{"formula": "As2Se3", "sg": "P-1, no. 2", "case": "arsenic-on-selenium antisite defect (As(Se))", "xc": "ML-DFT-HSE06", "remark": "further charges may be stable", "ε(-/0) − Ev [eV]": 1.0}
{"formula": "GdOBr", "sg": "P4/nmm, no. 129", "case": "bromine self-interstitial (Br(i))", "xc": "ML-r²SCAN+rVV10 with HSE06 band edges", "remark": "further charges may be stable", "ε(-/0) − Ev [eV]": 2.1}
{"formula": "BaTeSe2", "sg": "P-42_1m, no. 113", "case": "cobalt-on-barium substitution (Co(Ba))", "xc": "ML-DFT-HSE06", "remark": "further charges may be stable", "ε(-/0) − Ev [eV]": 1.2}
{"formula": "Cd7ZnTe8", "sg": "F-43m", "case": "Li on Cd's site", "xc": "ML-r²SCAN+rVV10 with HSE06 band edges", "remark": "further charges may be stable", "ε(-/0) − Ev [eV]": 0.1}
{"formula": "Be24C9N4", "sg": "I4/m, no. 87", "case": "beryllium-on-nitrogen antisite defect (Be(N))", "xc": "ML-r²SCAN with HSE06 band edges", "remark": "further charges may be stable", "ε(-/0) − Ev [eV]": 1.5}
{"formula": "SnHfSrS5", "sg": "C2/c, no. 15", "case": "strontium-site vacancy (V(Sr))", "xc": "ML-DFT-HSE06", "remark": "further charges may be stable", "ε(-/0) − Ev [eV]": 0.7}
{"formula": "Au7GaO12", "sg": "C2/c", "case": "Br on O's site", "xc": "ML-r²SCAN with HSE06 band edges", "remark": "further charges may be stable", "ε(-/0) − Ev [eV]": 2.2}
{"formula": "LiCaSb", "sg": "P6_3/mmc, no. 194", "case": "lithium-site vacancy (V(Li))", "xc": "ML-DFT-HSE06", "remark": "further charges may be stable", "ε(-/0) − Ev [eV]": 0.0}
{"formula": "ordered Ba1.5Ca0.5Si", "sg": "Ibam, no. 72", "case": "lithium-on-calcium substitution (Li(Ca))", "xc": "ML-DD-RSH-CAM", "remark": "further charges may be stable", "ε(-/0) − Ev [eV]": 0.0}
{"formula": "W3Te2Se4", "sg": "P-6m2, no. 187", "case": "niobium-on-tungsten substitution (Nb(W))", "xc": "ML-DFT-HSE06", "remark": "further charges may be stable", "ε(-/0) − Ev [eV]": 0.1}
{"formula": "Mg2Ge2Se6", "sg": "R-3, no. 148", "case": "germanium-site vacancy (V(Ge))", "xc": "ML-DFT-HSE06", "remark": "further charges may be stable", "ε(-/0) − Ev [eV]": 1.5}
{"formula": "LiPO3NH3", "sg": "P-3m1, no. 164", "case": "lithium-site vacancy (V(Li))", "xc": "ML-r²SCAN with HSE06 band edges", "remark": "further charges may be stable", "ε(-/0) − Ev [eV]": 1.9}